ML-DFT (r2SCAN) gives gallium trifluoride in Pm-3m a RI of 1.442. ML-r2SCAN and r2SCAN+rVV10 gives YNa3Te3 in R-3 a RI of 2.29. ML-hybrid DFT (HSE06) predicts that CrSiS3 in Pnma has a RI of 2.60. ML-PBEsol+U gives LiY2OsSe6 in P21/c a RI of 3.69. ML-hybrid DFT (HSE06) gives La2GeWO8 in I-4 a RI of 1.97. ML-hybrid DFT (HSE06) predicts that P2SiO4 in Pnma has a RI of 1.77. ML-hybrid DFT (HSE06) predicts that Hg2GeS4 in Pnnm has a RI of 2.50. ML-DFT (r2SCAN) gives Sr2Ca2P2O in I4/mmm a RI of 2.53. ML-DFT (r2SCAN) gives Y2TiCo4Sb4 in I-42m a RI of 4.42. ML-r2SCAN and r2SCAN+rVV10 predicts that Tl3Bi2Cl9 in Cm has a RI of 2.02. ML-hybrid DFT (HSE06) gives barium tantalum oxynitride in Pmc21 a RI of 2.38. ML-r2SCAN and r2SCAN+rVV10 predicts that RbK2P in Fm-3m has a RI of 2.41. ML-r2SCAN and r2SCAN+rVV10 predicts that C11H12N2O3S in P-1 has a RI of 1.73. ML-r2SCAN+U and HSE06 gives NaLi3CrO5 in P21 a RI of 1.70. ML-r2SCAN, of the electrons alone, at long wavelengths predicts that Ca6In2CuSnP8 in P21 has a RI of 3.22. ML-r2SCAN and r2SCAN+rVV10 predicts that Bi3SbSe6 in P21/m has a RI of 3.80. ML-hybrid DFT (HSE06) predicts that Ca2ZnCo4NiO12 in P21 has a RI of 2.46. ML-HSE06, on the structure from r2SCAN+U, of the electrons alone, at long wavelengths predicts that Tm3MoO7 in Cmcm has a RI of 2.14. ML-r2SCAN+U and HSE06 predicts that Li4CaMn2MoO12 in R3m has a RI of 2.07. ML-r2SCAN and r2SCAN+rVV10 gives FrSrP in I4/m a RI of 2.45. ML-hybrid DFT (HSE06) predicts that Ho2Tc2O7 in Fd-3m has a RI of 2.29. ML-hybrid DFT (HSE06) gives BaMgSiC4S8 in P-3 a RI of 2.14. ML-hybrid DFT (HSE06) predicts that Na3SF in R3 has a RI of 1.668. ML-DFT (r2SCAN) predicts that RbNa3Hf3Cu2S9 in P63 has a RI of 2.43.